Estimates, from a fitted model

# ML-estimated formation enthalpy per atom [eV/atom]; ML-estimated volume per atom [Å³]
As$_{0.3}$P$_{0.7}$ | -0.03 20.3
Hf$_{0.08}$Zr$_{0.92}$Br$_{2.87}$ | -1.63 31.0
NiSnO3 | -1.67 10.93
Pd$_3$Sb$_4$ (#12) | -0.43 21.1
GaGe$_2$LiO$_6$ (#15) | -2.12 10.96
MgSi | -0.10 19.13
BrNaSe$_4$ | -0.47 28.6
CoLa$_{0.73}$O$_{2.982}$Pr$_{0.27}$ | -2.57 11.31
O$_3$Rb$_3$Sm | -2.23 22.7
Eu0.6Nd0.4CoO2.985 | -2.50 10.79
KSi2 | -0.11 25.8
Ca$_{15}$H$_8$P$_{10}$ | -1.05 20.1
HORh | -0.59 8.76
AsC6F15 | -1.55 13.18
CsNOSi (#160) | -1.90 17.90
Bi$_2$Co$_3$ (#164) | 0.13 16.94